# Machine-learning estimates for real and hypothetical materials (not calculations)

* Cu2CdSnTe4(001)/yttrium oxide (110) junction: ML-r2SCAN+rVV10 with HSE06 band edges valence offset (film less substrate) 2.4 eV
* xenon(111)/aluminum arsenide (110) junction: ML-r2SCAN+rVV10 with HSE06 band edges valence offset (film less substrate) -2.5 eV
* sodium iodide (110)/SrBi2O4(100) junction: ML-r2SCAN+rVV10 with HSE06 band edges valence offset (film less substrate) 0.2 eV
* potassium nickel trifluoride (100)/aluminum niobate (20-1) junction: ML-r2SCAN+rVV10 with HSE06 band edges valence offset (film less substrate) -1.2 eV
* barium iodide (001)/SrMg2N2(0001) junction: ML-r2SCAN+rVV10 with HSE06 band edges valence offset (film less substrate) -2.0 eV
* silicon carbide (110) [F-43m]/indium arsenide (100) junction: ML-r2SCAN+rVV10 with HSE06 band edges valence offset (film less substrate) -1.1 eV
* AgCd2GaS4(010)/zinc oxide (11-20) junction: ML-r2SCAN+rVV10 with HSE06 band edges valence offset (film less substrate) 0.9 eV
* aluminum phosphide (110)/gadolinium vanadate (100) junction: ML-r2SCAN+rVV10 with HSE06 band edges (remark: 4f levels left out) valence offset (film less substrate) 3.2 eV
* Ca3BiN(110)/silicon(100) junction: ML-r2SCAN+rVV10 with HSE06 band edges valence offset (film less substrate) 0.4 eV
* CaZn2P2(0001)/antimony trisulfide (101) junction, coincidence cell 2: ML-r2SCAN+rVV10 with HSE06 band edges valence offset (film less substrate) 1.4 eV
* InGaP2(112) [zincblende (110)]/aluminum nitride (10-10) junction: ML-r2SCAN+rVV10 with HSE06 band edges valence offset (film less substrate) 2.1 eV
* cesium tellurium bromide (111)/AlInP2(100) [zincblende (110)] junction, coincidence cell 2: ML-r2SCAN+rVV10 with HSE06 band edges valence offset (film less substrate) -1.3 eV
* lanthanum oxychloride (001)/indium vanadate (010) junction: ML-r2SCAN+rVV10 with HSE06 band edges valence offset (film less substrate) 1.3 eV
* Bi2In4S9(001)/tin diselenide (0001) junction: ML-r2SCAN+rVV10 with HSE06 band edges valence offset (film less substrate) 0.3 eV
* indium nitride (11-20)/cadmium chloride (0001) junction: ML-r2SCAN+rVV10 with HSE06 band edges valence offset (film less substrate) 3.3 eV
* indium nitride (11-20)/Ba2BiSbO6(01-12) junction, coincidence cell 3: ML-r2SCAN+rVV10 with HSE06 band edges valence offset (film less substrate) -0.1 eV